Estimates, from a fitted model

For each compound: ML-estimated lattice constant a [nm]; ML-estimated melting point [K]; ML-estimated formation enthalpy [eV/atom]; ML-estimated highest phonon frequency [cm⁻¹]; ML-estimated thermal conductivity [W/(m K)]
hexagonal V2P0.7As0.3C (P6_3/mmc) 0.312 2200 -0.67 678 27
Sm0.5Nd0.5CuSn (P63mc) 0.461 1500 -0.64 196 3.2
Cs2LiGdCl6 (Fm-3m) 0.95 990 -2.48 276 0.8
cubic LaCd2 (Fd-3m) 0.67 1200 -0.37 136 13
rhombohedral V0.031Fe1.926P0.0133O3 (R-3c) 0.515 1700 -1.73 667 9
rhombohedral Li0.13Na0.87NbO3 (R3c) 0.562 1500 -2.71 868 2.9
rhombohedral Cl2O3RbTmZn2 (R32) 0.467 1300 -2.43 728 1.8
rhombohedral TlReF6 (R-3) 0.75 510 -2.19 688 1.2
tetragonal LaAu0.936Sb1.9Sn0.1 (P4/nmm) 0.465 1400 -0.81 149 11
RhBr3 (P321) 0.66 690 -0.59 250 1.8
HoSbO4 (I41/amd) 0.71 2100 -2.67 798 7.2
cubic Ga0.75In0.25As (F-43m) 0.587 1300 -0.37 263 11
cubic Cu4Te (Fm-3m) 0.65 1100 -0.03 216 18
cubic Cu2Mo3Sb (P4_132) 0.71 1500 -0.02 309 9
hexagonal Ca2Tl (P6_3/mmc) 0.74 1100 -0.42 174 11
Ru4CrC5 (Fm-3m) 0.518 2000 0.05 809 19